# Learned estimates of DFT results for known or invented materials (not first-principles results)

non-crystalline 72.6Nb₂O₅-15.9TiO₂-4.4La₂O₃-7.1GeO₂ (mol%) by ML-r2SCAN+rVV10 (remark: a learned potential made the glass) → ΔE_form -2.89 eV atom⁻¹
3C-SiC(100) with a CaSi overlayer by ML-r2SCAN with HSE06 band edges (remark: this method failed a lab check) → electron barrier height 0.37 eV
non-crystalline Si₀.₇₃B₀.₂₇O₁.₂₈₈N₀.₃₈₅ by ML-r2SCAN with HSE06's shift (remark: a learned potential made the glass; this method failed a lab check) → estimated Tauc gap 5.69 eV
Fm-3m RbCl(100) on Cmc21 Ag2GeS3(100) by ML-r2SCAN+rVV10 (remark: this method failed a lab check) → work of separation W_sep 0.23 J m⁻²
cubic MgTe (F-43m), point defect N_Te by ML-HSE (remark: further charges may be stable) → trap level E_t − E_v (0/-) 0.48 eV
monoclinic FrGaHP₃O₁₀ (C2) by ML-HSE → estimated bandgap energy 6.83 eV
non-crystalline Ge₀.₅₅Sr₀.₂₄Al₀.₂₁O₁.₄₈₇N₀.₁₁₂ by ML-r²SCAN (remark: a learned potential made the glass) → energy of formation per atom -2.46 eV atom⁻¹
non-crystalline Si₀.₅Y₀.₂₅La₀.₂₅O₁.₁₆₇N₀.₃₈₉ by an ML model of a learned potential → density (d) 4.46 g/cm³
a-Fe₇₄Co₁₅B₁₁ by ML-r²SCAN (remark: a learned potential made the glass) → mass per unit volume 7.66 g/cm³
BaCeAsN (F-43m) by ML-r2SCAN+rVV10 → compression modulus 76 GPa
largely disordered PdTa on a HfO₂ substrate by ML-r²SCAN (remark: a learned potential made the glass; this method failed a lab check) → effective work function of the metal on the dielectric 3.97 eV
tetragonal CuAlSe₂ (I-42d), Cu vacancy hopping, ion charge: 1, path: the easiest by ML-r2SCAN on a learned potential's paths → E_m 0.80 eV
hexagonal W₃Se₄O₂ (P-6m2) by ML-r2SCAN+rVV10 (remark: without LO-TO splitting) → maximum zone-center phonon frequency (no LO-TO splitting) 602 cm-1
GaSb₀.₆₈₇₅As₀.₃₁₂₅/Cd₀.₁₈₇₅Zn₀.₈₁₂₅Te heterojunction, pseudomorphic on In₀.₀₆₂₅Al₀.₉₃₇₅Sb(001) by ML-HSE06 with spin–orbit coupling (remark: this method failed a lab check) → valence-band offset (first layer minus the second layer) 0.68 eV
hexagonal Zn₃ScN₃ (P6₃/mcm), (10-10)-oriented surface, from the bulk band edges by ML-HSE → valence band maximum below the vacuum level 4.49 eV
orthorhombic CaMnO₃(010) on an orthorhombic YCuS₂(100) substrate by ML-r2SCAN+rVV10 with HSE06 band edges → valence-band offset (film minus the substrate) -1.75 eV
tetragonal ordered NSe₀.₇₅Te₀.₂₅ (P4₂/mnm), point defect v_Te (q = 0), at the Te-rich extreme by ML-r2SCAN+rVV10 → formation energy 0.74 eV
β-Ga₂O₃/β-Al₁.₂₅In₀.₅Ga₀.₂₅O₃ heterojunction, pseudomorphic on β-Lu₀.₅Ga₁.₅O₃(001) by an ML model of a dielectric-dependent hybrid with spin–orbit coupling (remark: this method failed a lab check) → valence-band offset (first layer minus the second layer) 0.14 eV
Sc4FeBiTe5 (Pmma) by ML-r2SCAN+rVV10 → compression modulus 52 GPa
HfSnS2 (P63/mmc) by ML-r2SCAN+rVV10 (remark: without LO-TO splitting) → maximum zone-center phonon frequency (no LO-TO splitting) 366 cm-1
tetragonal FeCo₂Ge₄ (I4₁/a) by ML-r²SCAN → estimated bandgap energy 0.00 eV
triclinic Zr₂Si₇TeOs₃Ru₃ (P-1) by ML-DD-RSH-CAM with spin-orbit coupling → estimated bandgap energy 0.43 eV
rhombohedral Ca₄Ti₃Si₃O₁₆ (R32), (01-12)-oriented surface by ML-r²SCAN → surface energy 1.11 J m⁻²
monoclinic Ba₄Dy₈Rh₁₄Ir₉ (P2/m), (0 0 1)-oriented surface by ML-r²SCAN → surface energy 0.33 J m⁻²
hexagonal MgThN₂ (P6₃/mmc) by ML-HSE → estimated bandgap energy 2.43 eV
orthorhombic VPo (Pnma), (1 0 1)-oriented surface by ML-r²SCAN → workfunction 4.15 eV
interface between NiAl(110) and LiNbO₃(11−20) (lithium niobate type) by ML-r2SCAN+rVV10 (remark: this method failed a lab check) → work of separation W_sep 1.09 J m⁻²
triclinic C₂H₈Li₂I₁₀O₃ (P-1) by ML-r2SCAN+rVV10 → shear modulus G 4.72 GPa
β-Ga₂O₃/β-Al₀.₇₅In₀.₅Ga₀.₇₅O₃ heterojunction, pseudomorphic on β-AlGaO₃(001) by an ML model of a dielectric-dependent hybrid with spin–orbit coupling (remark: this method failed a lab check) → valence-band offset (first layer minus the second layer) -0.21 eV
trigonal B₂₂P₃S₄ (P-3m1), point defect v_B (q = 0), at the B-rich extreme by ML-r²SCAN → formation energy 3.64 eV
orthorhombic ScNi₂In (Pmma), (0 0 1)-oriented surface by ML-RPBE → adsorption energy of atomic hydrogen at the GGA-RPBE level -0.07 eV
cubic V (Im-3m), isolated Mn solute atom by ML-r²SCAN → heat of solution with respect to the pure elemental solute -0.34 eV